Surrogate-model predictions

| formula | symmetry | system | functional | migration barrier [eV] |
|---|---|---|---|---|
| HfSiO4 | I41/amd | Br migration by the vacancy mechanism, zircon-type, on O's site, paired with a vacancy of O, charge +3 | ML-HSE | 3.21 |
| α-quartz germanium dioxide | P3_121 | interstitial B (B_i) diffusion, q=+1 | surrogate r²SCAN | 1.81 |
| Cu2O | Pn-3m | S migration by the interstitial mechanism, cuprite, charge +2 | ML-r²SCAN | 0.78 |
| ZrSiO4 | I41/amd | I migration by the interstitial mechanism, zircon-type, charge +3 | ML-r²SCAN | 1 |
| CdTe | F-43m | Zr migration by the interstitial mechanism, zinc-blende, charge +4 | ML-r²SCAN | 1.48 |
| zinc-blende aluminum arsenide | F-43m | diffusion of the F_As-V_As complex, q=+3 | estimated HSE | 2.43 |
| zinc-blende ZnSe | F-43m | interstitial Cr (Cr_i) diffusion, q=0 | surrogate r²SCAN | 0.74 |
| rhombohedral lithium tantalate | R3c | diffusion of the As_O-V_O complex, q=-1 | ML-HSE | 3.7 |
| ZrO2 | P21/c | Fe migration by the vacancy mechanism, monoclinic, on Zr's site, paired with a vacancy of Zr, charge -3 | ML-r²SCAN | 2.73 |
| Al2O3 | C2/m | As migration by the interstitial mechanism, θ-phase, charge +3 | surrogate HSE | 1.25 |
| zinc-blende gallium antimonide | F-43m | diffusion of the Y_Ga-V_Ga complex, q=-3 | ML-predicted r²SCAN | 2.21 |
| BeO | P63mc | Ru migration by the interstitial mechanism, wurtzite, charge +1 | ML-estimated r²SCAN | 1.59 |